# Learned estimates of DFT results for known or invented materials

When mercury tungsten fluoride (Hg2WF8) (space group C2/m) is calculated with ML-HSE06 hybrid DFT, the birefringence is 0.283.